Approximate values from a learned model

When Al3Sc (111) on top of ZnGa2O4 (001) (spinel structure) is calculated with ML-r2SCAN+rVV10 with HSE06 band edges, the barrier height ΦBn is 0.28 eV.
When an isolated Si solute atom in elemental chromium (Im-3m, cubic) is calculated with ML-r2SCAN, the enthalpy of solution from the pure element is -0.51 eV.